Within an ML model of a dielectric-dependent hybrid + spin-orbit coupling, Sr0.5Ba0.5TiO3/YScO3 on La0.5Bi0.5LuO3(001) (remark: this method failed a lab check) is found to have a valence band discontinuity ΔE<sub>v</sub> (positive if higher in Sr<sub>0.5</sub>Ba<sub>0.5</sub>TiO<sub>3</sub>) of 0.4 eV.

PbZr0.75Ge0.25O3/La0.5Y0.5LuO3 on CaSnO3(001) was studied in an ML model of a dielectric-dependent hybrid + spin-orbit coupling (remark: this method failed a lab check), where its valence band discontinuity ΔE<sub>v</sub> (positive if higher in PbZr<sub>0.75</sub>Ge<sub>0.25</sub>O<sub>3</sub>) equals 0.1 eV.

46SiO<sub>2</sub>·29PbO·25MgO glass was studied in ML-r²SCAN+rVV10 (remark: a learned potential made the glass), where its volumetric mass density equals 4.7 g/cm^3.

Within ML-r2SCAN, Au in Cu at 500 K is found to have a grain boundary segregation free energy of -0.3 eV.